Neural-network predictions for known or invented materials.

We ran ML-r2SCAN meta-GGA on Ge3WN4 (P63/mmc) and found that its predicted VBM–CBM gap is 0.0 eV. When K2WO4 (I4/mmm) is calculated with ML-r2SCAN meta-GGA, the predicted VBM–CBM gap is 2.0 eV. When Lu2Ru2O7 (Fd-3m) is calculated with ML-r2SCAN meta-GGA, the predicted VBM–CBM gap is 0.1 eV. When LaScPd5Si2 (P4/mmm) is calculated with ML-r2SCAN meta-GGA, the predicted VBM–CBM gap is 0.0 eV. When Ba24ZnGa4Rh7 (Fmmm) is calculated with ML-r2SCAN meta-GGA, the predicted VBM–CBM gap is 0.0 eV. When C15H13ClO3S (P21) is calculated with ML-r2SCAN+rVV10, the predicted VBM–CBM gap is 3.4 eV. When PHfSe (C2/m) is calculated with ML-r2SCAN+rVV10, the predicted VBM–CBM gap is 0.0 eV. We ran ML-r2SCAN+rVV10 on K2MoF5 (C2/c) and found that its predicted VBM–CBM gap is 2.5 eV. When Ag3PSe3 (C2/c) is calculated with ML-r2SCAN meta-GGA, the predicted VBM–CBM gap is 1.2 eV. We ran ML-r2SCAN meta-GGA on SrAl2Cu4O8 (Pm) and found that its predicted VBM–CBM gap is 0.6 eV. We ran ML-r2SCAN+rVV10 on KEr2CuSe4 (P21/m) (remark: 4f levels left out) and found that its predicted VBM–CBM gap is 1.2 eV. When C24H16FeN10Se2 (P-1) is calculated with ML-r2SCAN+rVV10, the predicted VBM–CBM gap is 1.0 eV. When Sr3Ir4In2 (C2/m) is calculated with ML-r2SCAN meta-GGA, the predicted VBM–CBM gap is 0.0 eV. When SiB5CP5 (P63mc) is calculated with ML-r2SCAN+rVV10, the predicted VBM–CBM gap is 1.0 eV. When La2CrO2Se2 (P-1) is calculated with ML-r2SCAN meta-GGA, the predicted VBM–CBM gap is 0.9 eV. When BaTi32Tc28Ni9Rh (P4) is calculated with ML-r2SCAN meta-GGA, the predicted VBM–CBM gap is 0.0 eV.